crystal & symmetry & functional & highest infrared intensity among the vibrational modes [km/mol] \\
\hline
CdHg2S6Se & P-1 & ML-r²SCAN & 357 \\
MgSc3Bi7S16 & R3m & ML-r²SCAN+rVV10 and r²SCAN & 4103 \\
Ca2Ir2MnO6 & Pbam & ML-r²SCAN & 1488 \\
O4RaSc2 & Cmcm & ML-r²SCAN & 2088 \\
GdHS2 & P21/c & ML-r²SCAN+rVV10 and HSE06 & 301 \\
Ge2MgSe6Sr & C2/c & ML-r²SCAN & 380 \\
O9S3V & P21 & ML-r²SCAN+U and HSE06 & 1644 \\
PbSe3 & P-421m & ML-r²SCAN+rVV10 and r²SCAN & 267 \\
Bi4CaO8 & P-1 & ML-r²SCAN & 1644 \\
BiGaSe3 & P21/m & ML-r²SCAN+rVV10 and r²SCAN & 383 \\
Ag2Br2I3Li3O15 & Cm & ML-r²SCAN & 1892 \\
Cr2O12W3 & I4/mmm & ML-r²SCAN+U and HSE06 & 7357 \\
ZnB3N3Te & P-3 & ML-r²SCAN & 4781 \\
C6CoN6Pt & Fm-3m & ML-r²SCAN and HSE06 & 980 \\
Mn2VO3(AsO4) & Cm & ML-r²SCAN+U and HSE06 & 1708 \\
AlAsS4 & P-42c & ML-r²SCAN+rVV10 and r²SCAN & 888 \\
BrLuSe & Pmmn & ML-r²SCAN+rVV10 and r²SCAN & 265 \\
Sn2AlCr3S8 & R-3m & ML-r²SCAN and HSE06 & 1571 \\
MnOSeZn & P21/m & ML-r²SCAN and HSE06 & 477 \\
brucite-type FeH2O2 & - & ML-r²SCAN+U+rVV10 and HSE06 & 1215 \\
CaHg2O6Se & P-1 & ML-r²SCAN & 879 \\
Ba2CuMg2P3 & P63/mmc & ML-r²SCAN & 1414 \\
BeSe2Zn & Pmn21 & ML-r²SCAN+rVV10 and r²SCAN & 377 \\
Ag2OSe2Te & Cc & ML-r²SCAN+rVV10 and r²SCAN & 609 \\